Crystal & Symmetry & Functional & Bulk resistivity at room temperature [μΩ-cm] \\
\hline
Cu$_{3}$FeO$_{4}$ & I$\bar{4}$2m & ML-PBEsol & 68 \\
Fe$_{2}$Ge$_{2}$Y & I4/mmm & ML-r2SCAN & 22.4 \\
Bi$_{4}$Sc$_{5}$Se & I4/mmm & ML-r2SCAN & 59 \\
N$_{19}$Re$_{2}$SrV$_{2}$W$_{11}$ & P$\bar{3}$m1 & ML-r2SCAN & 75 \\
Au$_{2}$Co$_{2}$Cu$_{2}$Hf$_{5}$ & I4/mmm & ML-r2SCAN & 41.0 \\
LuAgSn & P-62m & ML-r2SCAN & 40.1 \\
Au$_{2}$Ba$_{2}$Sn & Immm & ML-PBEsol & 64 \\
Ba$_{3}$Bi$_{4}$Pt$_{4}$ & I$\bar{4}$3m & ML-r2SCAN & 104 \\